Estimated by a model fitted to DFT

When N migration by the vacancy mechanism in SiC (space group P63mc) (4H, on Si's site, paired with a vacancy of Si, charge -1) is calculated with ML-predicted HSE06, the migration enthalpy is 5.61 eV. When S occupying one N site with an extra Cr atom between lattice sites as its nearest neighbour in wurtzite AlN is calculated with estimated HSE06 (remark: shallow levels aren't counted), the thermodynamic charge transition level (+1/0) from the valence band is 4.74 eV. When a nearest-neighbor pair of a Sr_In substitution and P on the In site in zinc-blende InP (space group F-43m) is calculated with ML-estimated HSE06, the binding energy associated with P_In(+2) + Sr_In(-1) → P_In–Sr_In(+1) is 0.95 eV. When a complex of Mo occupying one Sn site and a single Cl interstitial at nearest-neighbour separation in rutile SnO2 is calculated with surrogate HSE06, the pair binding energy for a Fermi level at the valence band's top is -0.84 eV. When a single Sn atom replacing Hf and the Be_Hf substitutional defect side by side in monoclinic HfO2 is calculated with surrogate HSE06 (remark: shallow levels aren't counted), the transition level above valence band (-2/-4) is 4.74 eV. When F replacing an As atom paired with Zn at a Ga site in zinc-blende GaAs is calculated with ML-estimated HSE06, the energy gain upon F_As(0) + Zn_Ga(-1) → F_As–Zn_Ga(-1) is 0.5 eV. When one Mn atom in an interstitial position adjacent to Mg occupying one Zn site in wurtzite ZnO is calculated with surrogate HSE06, the pair binding energy for a Fermi level at the valence band's top is -0.09 eV. When Mn interstitial [+1] in GaN (wurtzite) is calculated with estimated r2SCAN, the rate-limiting migration barrier is 1.02 eV. We ran estimated HSE06 on the Sn_B-V_As pair in cubic BAs (space group F-43m) and found that its fixed-charge binding energy (q = +1) is 2.28 eV. We ran surrogate HSE06 on a Hf_Al substitution next to Li on the Al site in α-Al2O3 (space group R-3c) (remark: shallow levels aren't counted) and found that its ε(+2/+1) − E_V is 0.26 eV. When a complex of a P_Zr substitution and S in place of one O atom in HfZrO4 (space group Pc) (an ordered alloy) is calculated with surrogate HSE06 (remark: shallow levels aren't counted), the thermodynamic -1/-3 level above the valence band is 4.98 eV. We ran ML-predicted HSE06 on the 1NN complex of a single Fe interstitial with As on the Si sublattice in silicon and found that its binding energy, neutral complex from neutral partners is 0.09 eV. When the Ge_Y-S_O pair in cubic Y2O3 is calculated with ML-predicted HSE06, the binding energy (positive if they attract) (Ge_Y(-1) + S_O(0) → Ge_Y–S_O(-1)) is 1.12 eV. We ran surrogate HSE06 on Lu replacing a Si atom next to interstitial K in α-quartz SiO2 and found that its binding energy (positive if they attract) (Lu_Si(0) + K_i(+1) → Lu_Si–K_i(+1)) is 0.75 eV. We ran estimated HSE06 on the W_Si substitutional defect as a nearest neighbour of the Mg_Hf substitutional defect in hafnon (HfSiO4) (remark: shallow levels aren't counted) and found that its distance of the -3/-4 level below the conduction band is 0.16 eV. When Si migration by the interstitial mechanism in YOF (space group R-3m) (rhombohedral, charge +4) is calculated with ML-estimated r2SCAN, the migration barrier is 2.09 eV. When a complex of Se at an O site and a Cr atom at an interstitial site in monoclinic ZrO2 (space group P21/c) is calculated with ML-predicted HSE06 (remark: shallow levels aren't counted), the thermodynamic charge transition level (+5/+3) from the valence band is 1.15 eV. We ran estimated HSE06 on Al on C's site next to interstitial Mn in diamond (remark: shallow levels aren't counted) and found that its energy of the +1/0 transition above the valence band top is 3.06 eV. When the Sn_Sc-Li_i pair in cubic Sc2O3 is calculated with ML-HSE06, the binding energy of the complex formed via Sn_Sc(+1) + Li_i(+1) → Sn_Sc–Li_i(+2) is -0.17 eV. We ran ML-estimated HSE06 on substitutional beryllium on the magnesium sublattice paired with a titanium atom occupying a magnesium site in rock-salt MgO (remark: shallow levels aren't counted) and found that its depth of the +2/+1 level below the CBM is 3.32 eV. We ran ML-predicted r2SCAN on interstitial Be carrying total charge 0 in zinc-blende ZnTe and found that its hopping barrier for long-range diffusion is 0.65 eV. When the P interstitial carrying total charge +1 in Ge (space group Fd-3m) (diamond-cubic) is calculated with ML-predicted r2SCAN, the rate-limiting migration barrier is 0.51 eV. We ran surrogate HSE06 on a complex of interstitial Fe and interstitial O in bixbyite In2O3 and found that its energy released by the reaction Fe_i(+1) + O_i(0) → Fe_i–O_i(+1) is 1.11 eV. We ran ML-estimated HSE06 on a complex of Cd at a W site and a Sc atom occupying a W site in 2H-WS2 and found that its binding energy (positive if they attract) (Fermi level at the conduction band's bottom) is -1.9 eV. When Li on Cu's site next to Sc on Cu's site in cuprite Cu2O is calculated with estimated HSE06 (remark: shallow levels aren't counted), the (+1/0) level measured from the valence band maximum is 1.66 eV. We ran surrogate HSE06 on the nearest-neighbour configuration of substitutional Sn on the Mo site and substitutional O on the S site in bulk 2H-MoS2 and found that its binding energy evaluated at mid-gap is 0.29 eV. When a vacancy left by a missing Be atom directly beside the Fe interstitial in α-BeO is calculated with estimated HSE06, the complex binding energy with E_F at the valence band's top is 1.61 eV. We ran ML-estimated HSE06 on a single Mo atom replacing La in the first coordination shell of a single Ga atom replacing Al in rhombohedral perovskite LaAlO3 (remark: shallow levels aren't counted) and found that its transition level above valence band (+1/0) is 3.46 eV. We ran ML-estimated HSE06 on P on the O sublattice immediately neighbouring substitutional F on the O site in beta-Ga2O3 (space group C2/m) and found that its stabilization energy of the pair in F_O(+1) + P_O(+1) → F_O–P_O(+2) is -0.14 eV. We ran ML-estimated HSE06 on an As_Se substitution next to an In_Zn substitution in zinc-blende ZnSe and found that its binding energy when E_F lies at the conduction band's bottom is 0.7 eV. We ran estimated HSE06 on a Sr_W substitution paired with interstitial H in bulk 2H-WSe2 and found that its binding energy (positive if they attract) (Fermi level at mid-gap) is 1.27 eV. When a B_Ge substitution next to substitutional strontium on the germanium sublattice in rutile GeO2 is calculated with estimated HSE06, the binding energy (attraction positive) for B_Ge(0) + Sr_Ge(0) → B_Ge–Sr_Ge(0) is 1.87 eV.